# Machine-learning estimates

crystal & functional & remark & hole barrier from the first layer into the second [eV] \\
\hline
interface of In$_{0.125}$Al$_{0.375}$Ga$_{0.5}$N with Mg$_{0.375}$Cd$_{0.25}$Zn$_{0.375}$O on a (0001) GaN substrate & ML-HSE06+SOC & this method failed a lab check & 0.1 \\
interface of ZnS$_{0.125}$Se$_{0.375}$Te$_{0.5}$ with In$_{0.875}$Al$_{0.125}$As$_{0.4375}$P$_{0.5625}$ on a (110) InP substrate & ML-HSE06+SOC & this method failed a lab check & -0.2 \\
In0.5Al0.5P/Hg0.5625Zn0.4375Se on Al0.9375Ga0.0625As(001) & ML-HSE06+SOC & this method failed a lab check & -0.4 \\
interface of InPSb (37.5% Sb) with InGaSb (68.75% In) on a (001) GaSb substrate & ML-HSE06+SOC & this method failed a lab check & -0.6 \\
In0.25Al0.75P/AlAs0.3125Sb0.6875 on In0.0625Ga0.9375P(001) & ML-HSE06+SOC & this method failed a lab check & -1.5 \\
interface of InAlP (62.5% In) with MgS$_{0.75}$Se$_{0.125}$Te$_{0.125}$ on a (001) GaAs substrate & ML-HSE06+SOC & this method failed a lab check & 0.9 \\
interface of ZnCdS (50% Zn) with InAlP (37.5% In) on a (001) In$_{0.125}$Ga$_{0.875}$As substrate & ML-HSE06+SOC & this method failed a lab check & -0.8 \\
interface of In$_{0.5}$Al$_{0.125}$Ga$_{0.375}$As with In$_{0.25}$Al$_{0.625}$Ga$_{0.125}$As$_{0.375}$Sb$_{0.625}$ on a (001) InP substrate & ML-HSE06+SOC & this method failed a lab check & -0.4 \\
interface of InGaN (12.5% In) with In$_{0.3125}$Al$_{0.625}$Ga$_{0.0625}$N on a (0001) GaN substrate & ML-HSE06+SOC & this method failed a lab check & 0.1 \\
interface of In$_{0.3125}$Ga$_{0.6875}$As$_{0.75}$Sb$_{0.25}$ with GaAsSb (50% Sb) on a (001) InP substrate & ML-HSE06+SOC & this method failed a lab check & -0.1 \\
GaAs/In0.125Al0.875As0.125P0.875 on GaAs(001) & ML-HSE06+SOC & this method failed a lab check & 0.8 \\
Zn0.0625Cd0.9375Te/Hg0.375Cd0.625Te on ZnTe(110) & ML-HSE06+SOC & this method failed a lab check & -0.2 \\
interface of In$_{0.9375}$Al$_{0.0625}$As$_{0.875}$Sb$_{0.125}$ with In$_{0.8125}$Al$_{0.125}$Ga$_{0.0625}$As$_{0.75}$Sb$_{0.25}$ on a (001) InP substrate & ML-HSE06+SOC & this method failed a lab check & -0.1 \\
interface of In$_{0.6875}$Al$_{0.125}$Ga$_{0.1875}$As$_{0.5}$Sb$_{0.5}$ with InP on a (001) InP substrate & ML-HSE06+SOC & this method failed a lab check & 1.0 \\
interface of InAlAs (81.25% In) with In$_{0.8125}$Ga$_{0.1875}$As$_{0.75}$P$_{0.25}$ on a (001) In$_{0.875}$Al$_{0.125}$As substrate & ML-HSE06+SOC & this method failed a lab check & 0.0 \\
In0.4375Al0.5625As/In0.625Ga0.375As0.5P0.5 on AlSb(001) & ML-HSE06+SOC & this method failed a lab check & -0.1 \\
interface of GaP with In$_{0.75}$Al$_{0.25}$As$_{0.5}$P$_{0.5}$ on a (001) In$_{0.3125}$Ga$_{0.6875}$Sb substrate & ML-HSE06+SOC & this method failed a lab check & 0.3 \\
interface of InGaAs (37.5% In) with InAlAs (6.25% In) on a (001) GaAs substrate & ML-HSE06+SOC & this method failed a lab check & 0.6 \\
interface of GaAs with MgSSe (31.25% Se) on a (001) InP substrate & ML-HSE06+SOC & this method failed a lab check & 2.2 \\
In0.6875Ga0.3125As/In0.9375Al0.0625As0.3125P0.6875 on AlAs0.5625P0.4375(001) & ML-HSE06+SOC & this method failed a lab check & 0.4 \\
interface of In$_{0.5}$Ga$_{0.5}$As$_{0.9375}$P$_{0.0625}$ with GaAs on a (001) GaAs substrate & ML-HSE06+SOC & this method failed a lab check & 0.2 \\
Si0.125Ge0.875/Si0.28125Ge0.71875 on Si0.84375Ge0.15625(001) & ML-HSE06+SOC & this method failed a lab check & 0.2 \\
interface of InPSb (18.75% Sb) with CdSeTe (18.75% Te) on a (001) InAs substrate & ML-HSE06+SOC & this method failed a lab check & 0.5 \\
interface of GaAsP (6.25% P) with In$_{0.0625}$Al$_{0.4375}$Ga$_{0.5}$As on a (110) InAs$_{0.6875}$P$_{0.3125}$ substrate & ML-HSE06+SOC & this method failed a lab check & 0.2 \\